{"formula": "Cu(111) in contact with rutile-structured RuO2(100)", "xc": "ML-r²SCAN+rVV10", "remark": "this method failed a lab check", "adhesion work (no more than twice the surface energy of the metal) [J m⁻²]": 1.89}
{"formula": "Ga(010) in contact with K2NiF4-structured Sr2TiO4(001)", "xc": "ML-r²SCAN+rVV10", "remark": "this method failed a lab check", "adhesion work (no more than twice the surface energy of the metal) [J m⁻²]": 0.95}
{"formula": "Cu3Au(111) in contact with HfO2(100) (polar orthorhombic hafnia type)", "xc": "ML-r²SCAN+rVV10", "remark": "this method failed a lab check", "adhesion work (no more than twice the surface energy of the metal) [J m⁻²]": 0.87}
{"formula": "Na(110) in contact with cubic perovskite-structured SrVO3(110)", "xc": "ML-r²SCAN+rVV10", "remark": "this method failed a lab check", "adhesion work (no more than twice the surface energy of the metal) [J m⁻²]": 0.55}
{"formula": "Pt(111) on N-ended TaN(11−21) (ε-TaN structure)", "xc": "ML-r²SCAN+rVV10", "remark": "this method failed a lab check", "adhesion work (no more than twice the surface energy of the metal) [J m⁻²]": 3.35}
{"formula": "TiAl(101) in contact with wolframite-structured ZnWO4(010)", "xc": "ML-r²SCAN+rVV10", "remark": "this method failed a lab check", "adhesion work (no more than twice the surface energy of the metal) [J m⁻²]": 1.70}
{"formula": "Zn(0001) in contact with Sr-terminated orthorhombic perovskite-structured SrSnO3(010)", "xc": "ML-r²SCAN+rVV10", "remark": "this method failed a lab check", "adhesion work (no more than twice the surface energy of the metal) [J m⁻²]": 0.74}
{"formula": "K(110) on YAlO3(010) (orthorhombic perovskite structure)", "xc": "ML-r²SCAN+rVV10", "remark": "this method failed a lab check", "adhesion work (no more than twice the surface energy of the metal) [J m⁻²]": 0.282}
{"formula": "CuPd(110) in contact with TaN-terminated ε-Fe2N-structured Ta2N(11−21)", "xc": "ML-r²SCAN+rVV10", "remark": "this method failed a lab check", "adhesion work (no more than twice the surface energy of the metal) [J m⁻²]": 3.87}
{"formula": "Hf(0001) in contact with Al-terminated 211 MAX-structured V2AlC(0001)", "xc": "ML-r²SCAN+rVV10", "remark": "this method failed a lab check", "adhesion work (no more than twice the surface energy of the metal) [J m⁻²]": 3.81}
{"formula": "Pb(111) on SiO2(101) (α-cristobalite structure)", "xc": "ML-r²SCAN+rVV10", "remark": "this method failed a lab check", "adhesion work (no more than twice the surface energy of the metal) [J m⁻²]": 0.214}
{"formula": "Au(111) on MgF2(100) (rutile structure)", "xc": "ML-r²SCAN+rVV10", "remark": "this method failed a lab check", "adhesion work (no more than twice the surface energy of the metal) [J m⁻²]": 0.304}
{"formula": "Ru(0001) in contact with rhombohedral perovskite-structured LaAlO3(11−20)", "xc": "ML-r²SCAN+rVV10", "remark": "this method failed a lab check", "adhesion work (no more than twice the surface energy of the metal) [J m⁻²]": 1.53}
{"formula": "Au(001) in contact with ilmenite-structured MgTiO3(0001)", "xc": "ML-r²SCAN+rVV10", "remark": "this method failed a lab check", "adhesion work (no more than twice the surface energy of the metal) [J m⁻²]": 0.78}
{"formula": "RuAl(110) in contact with scheelite-structured PbWO4(101)", "xc": "ML-r²SCAN+rVV10", "remark": "this method failed a lab check", "adhesion work (no more than twice the surface energy of the metal) [J m⁻²]": 0.77}
{"formula": "Tl(0001) on Zr-ended SrZrO3(010) (orthorhombic perovskite structure)", "xc": "ML-r²SCAN+rVV10", "remark": "this method failed a lab check", "adhesion work (no more than twice the surface energy of the metal) [J m⁻²]": 0.63}